{"formula": "Cd(0001) on SiO2(101) (α-cristobalite structure)", "xc": "ML-r²SCAN+rVV10 with HSE06 band edges", "electron barrier [eV]": 3.33}
{"formula": "film of LaSi₂ on diamond(110)", "xc": "ML-r²SCAN", "interface energy [J/m²]": 3.54}